ML-r²SCAN+rVV10 predicts that the (001) face of AuPd2Te4 in C2/m has an E<sub>surf</sub> of 0.5 J/m^2.
ML-r2SCAN gives ScNi2In2 in P4/nmm a shear elastic modulus of 28 GPa.
ML-HSE06+SOC predicts that the In<sub>x</sub>Ga<sub>1−x</sub>As (x = 0.75)/AlAs<sub>1−x</sub>P<sub>x</sub> (x = 0.4375) heterojunction on a (001) GaAs substrate (remark: this method failed a lab check) has a VBO (In<sub>0.75</sub>Ga<sub>0.25</sub>As relative to AlAs<sub>0.5625</sub>P<sub>0.4375</sub>) of 1.0 eV.
ML-r2SCAN predicts that the (20-1) facet of KYP<sub>2</sub>O<sub>7</sub> (potassium yttrium pyrophosphate) in P2<sub>1</sub>/m (from the bulk band edges) has an E<sub>vac</sub> − E<sub>VBM</sub> of 7.2 eV.